Estimates from a network trained on simulations for materials that may not exist

- titanium chromium carbide Ti₃CrC (C2/m): ML-DFT-r2SCAN compression modulus 130 GPa